Compound  Theory  Remark  Result
melt-quenched amorphous (Al$_2$O$_3$)$_{0.361}$(ZnO)$_{0.496}$(Ga$_2$O$_3$)$_{0.143}$  ML-r2SCAN+rVV10  a learned potential made the glass  material density 4.19 g cm⁻³
interface of Zn$_{0.3125}$Mg$_{0.6875}$S$_{0.0625}$Te$_{0.9375}$ with Hg$_{0.25}$Mg$_{0.75}$Te, pseudomorphic on CdTe(001)  ML-HSE06 + SOC  this method failed a lab check  valence band offset E$_v$(Zn$_{0.3125}$Mg$_{0.6875}$S$_{0.0625}$Te$_{0.9375}$) − E$_v$(Hg$_{0.25}$Mg$_{0.75}$Te) -0.03 eV